Crystal, Symmetry, System, Method, Remark, (0/-) level's depth below the conduction band minimum [eV]
PtIn6Ge2O9, Fm-3m, Cr on Pt's site, ML-r²SCAN with HSE06 band edges, further charges may be stable, 1.5
GeAsSe, C2/m, Br incorporated on the Se sublattice, ML-DFT-HSE06, further charges may be stable, 0.2
Al₄In₂Ga₃Sb₉, I4̄m2, Mg incorporated on the Ga sublattice, ML-r²SCAN+rVV10 with HSE06 band edges, further charges may be stable, 1.0
Be₂GeSiP₄, I4̄, C incorporated on the P sublattice, ML-r²SCAN with HSE06 band edges, further charges may be stable, 1.5